Machine-learning estimates, not calculations

- Ccce AuSn4(010) on Fm-3m NaBr(100): ML-r2SCAN+rVV10 (remark: this method failed a lab check: work of separation) W_sep 0.28 J m⁻²